Learned estimates of DFT results for possibly hypothetical materials (not calculations):

## Hf2Ni on ZnO (000-1)
ML-r2SCAN with HSE06 band edges results
remark: this method failed a lab check
electron barrier: -0.17 eV

## Ta5Si3 on ZnO(000-1)
ML-r2SCAN results
interface energy: 0.22 J/m²

## a-Se59Sb28As13
an ML model of a learned potential results
density: 4.92 g/cm³

## Bi3SbS6 (space group P21/m), neutral S vacancy, S-rich
ML-r2SCAN+rVV10 results
formation energy: 1.44 eV

## junction between Al0.0625In0.9375P and Hg0.3125Zn0.375Mg0.3125S0.6875Se0.3125, coherently strained to (001)-oriented InP
ML-HSE06 + spin-orbit coupling results
remark: this method failed a lab check
hole barrier from the first layer into the second: 0.53 eV

## NiGa2 (space group Fddd)
ML-r2SCAN+rVV10 results
bulk modulus: 131 GPa

## SnC10Y2H6Br6 (space group Cmcm)
ML-HSE06 results
predicted band gap: 1.96 eV

## Nd2Sr7 (0001) (space group P-3m1)
ML-RPBE results
adsorption energy of O by RPBE: -2.67 eV

## BaLi2SnTe3Se (space group P-1)
ML-HSE06 results
predicted band gap: 1.61 eV

## TeSe5 (space group C2), N_{Se} center, at the chemical potential limit most favorable to the defect
ML-r2SCAN+rVV10 with HSE06 band edges results
remark: further charges may be stable
formation energy with Fermi level in mid gap: 3.33 eV

## ML InSe in contact with TaN (100)
ML-r2SCAN+rVV10 results
unrelaxed work of separation: 2.59 J/m²

## c-BN (100) on tetragonal Zr3GeO8 (001)
ML-r2SCAN+rVV10 results
remark: this method failed a lab check
work of separation: 4.49 J/m²

## Au(001) on Li2O(110) (antifluorite structure)
ML-r2SCAN+rVV10 with HSE06 band edges results
electron barrier: 4.20 eV

## Cr5Si3B (space group P63/mcm), B and Si on each other's sites, charge: 0
ML-r2SCAN results
energy to exchange two nearby atoms: 2.32 eV

## ordered Hg0.2Cd0.8S (space group I-4), Hg_{i} center
ML-r2SCAN with HSE06 band edges results
remark: further charges may be stable
transition level above valence band (+1/0): 1.66 eV

## junction between BaTi0.5Zr0.5O3 and NaSb0.5Ta0.5O3, coherently strained to (001)-oriented KTa0.5Sb0.5O3
an ML model of a dielectric-dependent hybrid + spin-orbit coupling results
remark: this method failed a lab check
electron barrier from the first layer into the second: 0.27 eV